Estimates from a network trained on simulations for possibly hypothetical materials (not simulated directly).

PbSn$_{6}$S$_{4}$(PS$_{4}$)$_{4}$ (No. 2) by ML-r2SCAN meta-GGA → valence-band hole effective mass 2.5 m0
BeGeO$_{3}$ (No. 173) by ML-r2SCAN meta-GGA → valence-band hole effective mass 4 m0
Li$_{2}$SrCaP$_{2}$ (lithium strontium calcium phosphide) (No. 164) by ML-r2SCAN meta-GGA → valence-band hole effective mass 0.4 m0
CsPCl$_{6}$ (No. 166) by ML-r2SCAN+rVV10 → valence-band hole effective mass 2.2 m0
C$_{2}$H$_{9}$F$_{2}$N$_{5}$ (No. 38) by ML-r2SCAN+rVV10 → valence-band hole effective mass 4 m0
La$_{2}$CoGaO$_{6}$ (lanthanum cobalt gallium oxide) (No. 14) by ML-r2SCAN+rVV10 → valence-band hole effective mass 4 m0
HfTi4O10 (P42/mnm) by ML-r2SCAN meta-GGA → valence-band hole effective mass 1.8 m0
La$_{6}$Cd$_{3}$Sn$_{3}$Te$_{2}$S$_{13}$ (No. 1) by ML-r2SCAN+rVV10 → valence-band hole effective mass 1.1 m0